Estimated by a model fitted to DFT

{"compound": "monoclinic ZrO2", "space_group": "P21/c", "system": "interstitial chlorine beside substitutional gallium on the zirconium sublattice", "method": "ML-estimated HSE06", "binding energy with the Fermi level at mid-gap [eV]": 0.84}
{"compound": "wurtzite GaN", "space_group": "P63mc", "system": "Zn_Ga substitutional defect immediately neighbouring W on the Ga sublattice", "method": "ML-estimated HSE06", "defect-pair binding energy for W_Ga(+3) + Zn_Ga(-1) → W_Ga–Zn_Ga(+2) [eV]": 1.42}
{"compound": "polar orthorhombic HfO2", "space_group": "Pca21", "system": "N at a site normally held by O as a nearest neighbour of the As_O substitutional defect", "method": "ML-estimated HSE06", "reaction energy gain for As_O(+1) + N_O(-1) → As_O–N_O(0) [eV]": 1.31}
{"compound": "diamond", "system": "1NN complex of one Ge atom in place of a host C atom with Ag on the C sublattice", "method": "ML-predicted HSE06", "stabilization energy of the pair in Ag_C(-2) + Ge_C(0) → Ag_C–Ge_C(-2) [eV]": -0.07}
{"compound": "diamond-cubic Ge", "space_group": "Fd-3m", "system": "nearest-neighbour configuration of Sb occupying one Ge site and one Cr atom in an interstitial position", "method": "ML-estimated HSE06", "binding energy evaluated at the valence band's top [eV]": -0.3}
{"compound": "c-In2O3", "system": "single W atom replacing In and one Mn atom in place of a host In atom on neighbouring sites", "method": "ML-estimated HSE06", "binding energy at E_F = the host's own trapped hole's level [eV]": -1.16}
{"compound": "h-BN", "space_group": "P63/mmc", "system": "substitutional Fe on the B sublattice beside a B atom occupying a N site", "method": "ML-HSE06", "binding energy associated with B_N(-1) + Fe_B(-1) → B_N–Fe_B(-2) [eV]": 0.56}
{"compound": "litharge-type SnO", "system": "complex of interstitial hydrogen and a nitrogen interstitial", "method": "ML-estimated HSE06", "binding energy of the pair in charge state 0 [eV]": 1.28}
{"compound": "wurtzite ZnO", "system": "Sc_Zn-Si_Zn pair", "method": "ML-HSE06", "complex binding energy with E_F at the valence band's top [eV]": -0.92}
{"compound": "Si-I", "system": "As on Si's site next to interstitial Co", "method": "estimated HSE06", "binding energy for E_F pinned at the valence band's top [eV]": -0.51}
{"compound": "4H-SiC", "system": "complex of Cr at a C site and a Si vacancy", "method": "ML-predicted HSE06", "binding energy of the +1 complex [eV]": 4.73}
{"compound": "wurtzite AlN", "system": "As on Al's site next to a vacancy of N", "method": "estimated HSE06", "energy gain upon As_Al(+1) + v_N(+1) → As_Al–v_N(+2) [eV]": 1.02}